## YGe in R-3m, (11-20) surface
ML-BEEF-vdW, on RPBE's structures results
BEEF-vdW adsorption energy of OOH: 1.37 eV